NbSe2(0001)/InBO3(10-14) stack
functional: ML-r2SCAN+rVV10 with HSE06 band edges
remark: this method failed a lab check
n-type barrier height: 2.6 eV

ErMg(110)/ZnGa2O4(110) stack
functional: ML-r2SCAN+rVV10 with HSE06 band edges
remark: this method failed a lab check; 4f levels left out
n-type barrier height: 0.2 eV

Cu(110)/AgAlTe2(110) stack
functional: ML-r2SCAN+rVV10 with HSE06 band edges
remark: this method failed a lab check
n-type barrier height: 1.0 eV

Ti3B4(001)/Ge2Sb2Te5(0001) stack
functional: ML-r2SCAN+rVV10 with HSE06 band edges
remark: this method failed a lab check
n-type barrier height: -0.1 eV

cubic TaN(100)/AlSb(110) stack
functional: ML-r2SCAN+rVV10 with HSE06 band edges
remark: this method failed a lab check
n-type barrier height: 1.2 eV

CoSi2(110)/Bi2SiO5(110) stack
functional: ML-r2SCAN+rVV10 with HSE06 band edges
remark: this method failed a lab check
n-type barrier height: 1.3 eV

YbHg(110)/cubic GeTe(110) stack
functional: ML-r2SCAN+rVV10 with HSE06 band edges
remark: this method failed a lab check
n-type barrier height: 0.2 eV

I41/amd Sn(100) on Pnma YScO3(001)
functional: ML-r2SCAN+rVV10 with HSE06 band edges
remark: this method failed a lab check
n-type barrier height: 3.1 eV

Ni(100)/Ca2PI(0001) stack
functional: ML-r2SCAN+rVV10 with HSE06 band edges
remark: this method failed a lab check
n-type barrier height: 1.2 eV

Ta(110)/MgO(100) stack
functional: ML-r2SCAN+rVV10 with HSE06 band edges
remark: this method failed a lab check
n-type barrier height: 2.6 eV

ScS(100)/PbCl2(001) stack
functional: ML-r2SCAN+rVV10 with HSE06 band edges
remark: this method failed a lab check
n-type barrier height: 0.2 eV

P63/mmc Ti2InN(0001) on Fm-3m NaI(100)
functional: ML-r2SCAN+rVV10 with HSE06 band edges
remark: this method failed a lab check
n-type barrier height: 0.5 eV

Mg(0001)/CaO(100) stack
functional: ML-r2SCAN+rVV10 with HSE06 band edges
remark: this method failed a lab check
n-type barrier height: 1.7 eV

Cd(10-10)/CaWO4(001) stack
functional: ML-r2SCAN+rVV10 with HSE06 band edges
remark: this method failed a lab check
n-type barrier height: 0.8 eV

Ag(111)/K2S(111) stack
functional: ML-r2SCAN+rVV10 with HSE06 band edges
remark: this method failed a lab check
n-type barrier height: 1.9 eV

V3Sn(110)/ZnSe(110) stack
functional: ML-r2SCAN+rVV10 with HSE06 band edges
remark: this method failed a lab check
n-type barrier height: 0.5 eV